Estimated by a model fitted to DFT

estimated HSE06 run on Sc2O3, Ni_Sc–V_Sc pair in the -2 charge state, bixbyite finished: rate-limiting migration barrier = 2.37 eV
ML-estimated HSE06 run on polar orthorhombic HfO2, Ag interstitial with charge +2 finished: energy barrier for diffusion (excluding formation) = 1.74 eV
ML-r2SCAN run on ZrN (Fm-3m), germanium migration by the vacancy mechanism, rock-salt, on N's site, paired with a vacancy of N finished: migration barrier = 4.02 eV
surrogate r2SCAN run on CdTe, mobile interstitial Ge [+2], zinc-blende finished: kinetic barrier to long-range diffusion = 0.77 eV